Rough figures, taken from calculations and perturbed at random.

Approximate r2SCAN | Ge in place of Al or Ga at the interface of AlAs on GaAs(001) (1.56×10¹⁴ per cm²) | segregation energy from bulk GaAs | -0.01 eV
Approximate r2SCAN | P_As at the Al0.5Ga0.5As/GaAs(001) interface (1.56×10¹⁴/cm²) | segregation energy from bulk Al0.5Ga0.5As | about -0.04 eV
The short answer is that the approximate HSE06 segregation energy from bulk Si0.75Ge0.25 for the Si0.75Ge0.25/Si(001) heterostructure with an interfacial Ge or Si atom replaced by Pb (1.69×10¹⁴/cm²) (remark: the alloy is an ordered stand-in) is about -0.02 eV.
Based on approximate r2SCAN, the segregation energy from bulk AlAs for N_As at the AlAs/GaAs(001) interface (0.78×10¹⁴/cm²) is estimated at -0.06 eV.
The predicted segregation energy relative to bulk germanium for Bi in place of Ge at the interface of GaAs on Ge(001) (1.55×10¹⁴ per cm²), using approximate r2SCAN, is about -0.04 eV.
